Surrogate-model predictions

* InGaZnO4 [P2/m], Ag on In's site next to Sn on Zn's site, an ordered alloy: ML-estimated HSE06 binding energy at E_F = the conduction band's bottom 1.3 eV
* bixbyite In2O3, C on the O site paired with an extra, interstitial Li atom: ML-HSE06 binding energy (attraction positive) for C_O(+2) + Li_i(+1) + 2 e⁻ → C_O–Li_i(+1) 0.1 eV
* low quartz (SiO2), P_Si substitutional defect as a nearest neighbour of one K atom in an interstitial position: ML-estimated HSE06 Fermi-level-dependent binding energy at the conduction band's bottom 0.51 eV
* diamond, one W atom in place of a host C atom in the first coordination shell of one S atom in place of a host C atom: ML-estimated HSE06 binding energy of the neutral pair 2.73 eV
* HfO2 [Pca21], nearest-neighbour configuration of the Ta_Hf substitutional defect and S at a site normally held by O: estimated HSE06 pair binding energy (S_O(+6) + Ta_Hf(+1) → S_O–Ta_Hf(+7)) -0.74 eV
* hexagonal La2O3, missing O atom next to a Li interstitial: ML-estimated HSE06 charge-conserving binding energy for v_O(-2) + Li_i(-1) → v_O–Li_i(-3) 0.57 eV
* β-Ga2O3, Si in place of one Ga atom beside K replacing a Ga atom: surrogate HSE06 neutral-state association energy 3.6 eV
* wurtzite AlN, extra Cr atom between lattice sites adjacent to substitutional Ge on the Al site: ML-estimated HSE06 association energy for Ge_Al(+1) + Cr_i(+2) → Ge_Al–Cr_i(+3) -1.2 eV
* rutile TiO2 [P42/mnm], Nb_Ti-P_Ti pair: ML-estimated HSE06 binding energy with pair and constituents neutral 0.29 eV
* zircon, ZrSiO4, nearest-neighbour pair of Sr on the Zr sublattice and substitutional Ti on the Si site: ML-predicted HSE06 binding energy at E_F = mid-gap 0.16 eV
* wurtzite GaN [P63mc], Sn_Ga-Te_N pair: ML-predicted HSE06 binding energy (Fermi level at mid-gap) -0.75 eV
* quartz-type GeO2, first-neighbour pair formed by the Lu_Ge substitutional defect and Cl at an interstitial site: estimated HSE06 binding energy (positive if they attract) (Lu_Ge(0) + Cl_i(+1) → Lu_Ge–Cl_i(+1)) 1.16 eV
* Hf0.5Zr0.5O2 in hafnia's polar orthorhombic form, with Hf and Zr in alternate (001) planes, W on Hf's site next to interstitial Be: ML-HSE06 binding energy (positive if they attract) (W_Hf(-1) + Be_i(+2) → W_Hf–Be_i(+1)) 0.92 eV
* beta-Si3N4 [P63/m], Sb-on-Si substitution paired with the Mg-on-Si substitution at nearest-neighbour distance: ML-HSE06 binding energy of the complex formed via Mg_Si(-1) + Sb_Si(+1) → Mg_Si–Sb_Si(0) 0.75 eV
* diamond cubic Si [Fd-3m], 1NN complex of Li at an interstitial site with substitutional S on the Si site: ML-predicted HSE06 binding energy when E_F lies at mid-gap 0.35 eV
* germanium, Zn at a Ge site paired with an extra, interstitial Li atom: ML-HSE06 binding energy (Fermi level at mid-gap) 0.71 eV
* zinc-blende ZnSe, interstitial Cu next to interstitial H: ML-predicted HSE06 energy gain upon Cu_i(+1) + H_i(-1) → Cu_i–H_i(0) 1.02 eV
* wurtzite ZnO [P63mc], Cu_Zn-C_i pair: ML-HSE06 binding energy (positive if they attract) (Cu_Zn(0) + C_i(+2) → Cu_Zn–C_i(+2)) 0.71 eV
* monoclinic ZrO2 [P21/c], complex of interstitial Fe and interstitial O: ML-predicted HSE06 binding energy (positive if they attract) (Fe_i(+1) + O_i(-2) → Fe_i–O_i(-1)) 0.72 eV
* 2H-WSe2 [P63/mmc], Al on W's site next to S on Se's site: estimated HSE06 binding energy when E_F lies at mid-gap 0.13 eV
* θ-Al2O3, nearest-neighbor pair of S replacing an O atom and a Ga_Al substitution: estimated HSE06 complex binding energy for total charge +3 0.13 eV
* h-BN [P63/mmc], interstitial K atom in the first coordination shell of substitutional La on the B site: estimated HSE06 complex binding energy with E_F at the valence band's top -0.14 eV
* 4H-SiC, chromium atom at an interstitial site beside an arsenic atom occupying a silicon site: estimated HSE06 energy gain upon As_Si(+1) + Cr_i(+2) → As_Si–Cr_i(+3) -1.05 eV
* α-SnO [P4/nmm], one H atom in an interstitial position adjacent to substitutional Mg on the Sn site: ML-HSE06 binding energy (positive if they attract) (Mg_Sn(0) + H_i(+1) → Mg_Sn–H_i(+1)) 0.31 eV